Predictions of a model fitted to DFT for possibly hypothetical materials:

Task: estimate the ML-r2SCAN+rVV10 with HSE06 band edges result for LaOF (101) covered by hexagonal CdS (10-10), fit 2.
Answer: valence offset (film less substrate) 1.10 eV

Task: estimate the ML-r2SCAN result for NaO4VZn (Cmcm).
Answer: static permittivity 10.3

Task: estimate the ML model of the study of a defect (r2SCAN+rVV10, against HSE06's band edges) result for hydrogen in an interstitial position in GaIn7P8 (F-43m) (remark: further charges may be stable).
Answer: defect's formation energy in mid-gap, under the growth that favours it 1.53 eV

Task: estimate the ML-HSE06 result for CsF3Zn (P6_3/mmc).
Answer: estimated band gap 7.03 eV

Q: What does ML-r2SCAN+rVV10 give for Fm-3m BaS(100) on Ia-3 Gd2O3(110) (remark: this method failed a lab check)?
A: The work of separation is 0.76 J/m².

Q: What does ML-r2SCAN with HSE06 band edges give for a silicon-for-phosphorus substitution in P3Ru (P-1) (Δμ at the growth limit of lowest defect ΔHf) (remark: further charges may be stable)?
A: The formation energy with Fermi level in mid gap is 0.54 eV.

Task: estimate the ML-HSE06, on the structure from r2SCAN+U result for GaO3Zn (R-3).
Answer: electronic permittivity 4.24

Task: estimate the ML-r2SCAN+U result for Sr2FeO4 (P21/c) (at 300 K).
Answer: isotopically pure lattice thermal conductivity 1.68 W/(m K)

Task: estimate the ML-HSE06 on a learned potential's paths result for fluorine vacancy migration in FKS2Th (P2_1/m) (ion charge: -1, path: the easiest).
Answer: migration barrier 0.89 eV

Q: What does ML-r2SCAN+rVV10 with HSE06 band edges give for Sb(0001) on Zr-ended SrZrO3(101) (orthorhombic perovskite structure)?
A: The electron barrier is 2.84 eV.

Task: estimate the ML-r2SCAN result for MgRh on 3C-SiC(001).
Answer: interface energy 1.12 J/m²

Task: estimate the ML-r2SCAN+U result for F2Mn2NbO6Ta (P-1) (300 K).
Answer: isotopically pure lattice thermal conductivity 2.78 W/(m K)

Task: estimate the ML-r2SCAN result for CdFeHoO4 (Imma).
Answer: mean electron mass 6.1 electron masses

Task: estimate the ML-r2SCAN result for the NOPa(001) surface (Pnma).
Answer: ionization potential 5.41 eV

Q: What does ML-r2SCAN with HSE06 band edges give for O vacancy in Bi2OS2 (C2/m) (in the growth that favours it most) (remark: further charges may be stable)?
A: The formation energy with Fermi level in mid gap is 0.14 eV.

Task: estimate the ML-r2SCAN result for C3Mo2N2Ti3 (P6_3/mmc).
Answer: resistivity at 300 K 67 μΩ cm